Estimates from a network trained on simulations for possibly hypothetical materials (not first-principles results):

| Compound | Space group | System | Theory | Remark | Result |
|---|---|---|---|---|---|
| tetragonal Ga2Ir2Ca | No. 139 | - | ML-r2SCAN meta-GGA | without LO-TO splitting | highest optical phonon frequency at Γ 250 cm-1 |
| orthorhombic In3La7N2 | No. 65 | - | ML-r2SCAN meta-GGA | - | estimated E_g 0.00 eV |
| monoclinic AlGe | No. 14 | interstitial aluminum (Al(i)) diffusion, path: the easiest | ML-r²SCAN on a learned potential's paths | - | diffusion barrier 0.43 eV |
| amorphous 63.2Al2O3-12.3La2O3-24.6SiO2 (mol%) | - | - | ML-r2SCAN meta-GGA | a learned potential made the glass | ε_s 10.1 |
| Nb6C5 | C2/m | - | ML-r2SCAN meta-GGA | - | electrical resistivity at 300 K 32.8 μΩ·cm |
| monoclinic AgFe4Li2HS7 | No. 5 | - | ML-r²SCAN+rVV10 | - | m_e* 5.5 m0 |
| ScNi2/InGaAs2(001) metal-semiconductor junction | - | - | ML-r2SCAN meta-GGA | - | interfacial energy 0.06 J/m^2 |
| Ir2Si on c-BN(001) | - | - | ML-r²SCAN with HSE06 band edges | this method failed a lab check | electron Schottky barrier 3.35 eV |
| rubidium azide (100)/rubidium sulfide (111) | - | - | ML-r²SCAN+rVV10 with HSE06 band edges | - | valence-band edge of RbN3 above that of Rb2S -1.47 eV |
| largely disordered Rh3Nb on amorphous Al2O3 | - | - | ML-r2SCAN meta-GGA | a learned potential made the glass | W_sep (unrelaxed) 2.51 J/m^2 |
| LiTl(110) deposited on CuPN2(110) | - | - | ML-r²SCAN+rVV10 with HSE06 band edges | this method failed a lab check | electron Schottky barrier 2.15 eV |
| orthorhombic InZnAl2Sr4 | No. 19 | - | ML-DFT (PBEsol) | - | electrical resistivity at 300 K 107 μΩ·cm |